ML-DFT-r2SCAN gives crystalline Ti3YC4 in contact with ZrO2, with 7 interfacial O atoms per nm² (remark: a learned potential made the glass) an unrelaxed work of separation of 3.6 J/m2. ML-DFT-r2SCAN predicts that Sb3Ta in contact with HfO2, with 4.5 interfacial O atoms per nm² (remark: a learned potential made the glass) has an unrelaxed work of separation of 2.0 J/m2. ML-DFT-r2SCAN predicts that CuSr on amorphous ZrO2 (remark: a learned potential made the glass) has an unrelaxed work of separation of 2.6 J/m2. ML-DFT-r2SCAN gives crystalline W3AlC4 in contact with HfSiO4 (remark: a learned potential made the glass) an unrelaxed work of separation of 1.1 J/m2. ML-DFT-r2SCAN predicts that crystalline OsW in contact with ZrO2 (remark: a learned potential made the glass) has an unrelaxed work of separation of 3.0 J/m2. ML-DFT-r2SCAN predicts that crystalline Ta3Mo in contact with HfO2 (remark: a learned potential made the glass) has an unrelaxed work of separation of 3.2 J/m2. ML-DFT-r2SCAN predicts that W3Lu in contact with ZrO2 (remark: a learned potential made the glass) has an unrelaxed work of separation of 3.8 J/m2. ML-DFT-r2SCAN predicts that crystalline Nb3MoC4 in contact with Al2O3, with 4.5 interfacial O atoms per nm² (remark: a learned potential made the glass) has an unrelaxed work of separation of 2.1 J/m2.